Calculated results with some random noise added

compound	space group	system	functional	remark	binding energy for Ca_Hf(0) + Si_Hf(0) → Ca_Hf–Si_Hf(0) [eV]
monoclinic HfO2	P21/c	Ca substituting for Hf directly beside the Si_Hf substitutional defect	approximate HSE06	the host may rearrange around Ca_Hf–Si_Hf(0); the host may rearrange around Ca_Hf(0)	1.63